Estimated by a model fitted to DFT

tantalum(100) deposited on La<sub>2</sub>BiO<sub>2</sub>(103) by ML-r2SCAN+rVV10 → work of separation 2.25 J m-2
NbRu(101) deposited on indium arsenide (100) by ML-r2SCAN+rVV10 (remark: this method failed a lab check: work of separation) → work of separation 2.66 J m-2
P63/mmc Ru(0001) on F-43m GaAs(110) by ML-r2SCAN+rVV10 (remark: this method failed a lab check: work of separation) → work of separation 2.51 J m-2
Pbcn W2C(101) on P-3m1 MgI2(0001) by ML-r2SCAN+rVV10 (remark: this method failed a lab check: work of separation) → work of separation 0.56 J m-2
Cmcm CsCuO(110) on R-3c TeO3(10-11) by ML-r2SCAN+rVV10 → work of separation 0.98 J m-2
diyttrium carbide (0001) deposited on cobalt digermanide (111) by ML-r2SCAN+rVV10 → work of separation 2.75 J m-2
zirconium ditelluride (0001) deposited on aluminum nitride (0001)B by ML-r2SCAN+rVV10 (remark: this method failed a lab check: work of separation) → work of separation 0.68 J m-2
Cmcm VB(001) on R-3m TlBiS2(0001) by ML-r2SCAN+rVV10 (remark: this method failed a lab check: work of separation) → work of separation 0.75 J m-2
indium monoselenide (0001) [P-6m2] deposited on strontium metavanadate (100) by ML-r2SCAN+rVV10 → work of separation 0.19 J m-2
titanium dioxide (100) [P4<sub>2</sub>/mnm] deposited on lithium peroxide (11-20) by ML-r2SCAN+rVV10 → work of separation 1.28 J m-2
dititanium carbide (100) deposited on ruthenium diarsenide (101) by ML-r2SCAN+rVV10 (remark: this method failed a lab check: work of separation) → work of separation 3.48 J m-2
chromium monoboride (010) deposited on strontium pyroniobate (010) by ML-r2SCAN+rVV10 (remark: this method failed a lab check: work of separation) → work of separation 1.74 J m-2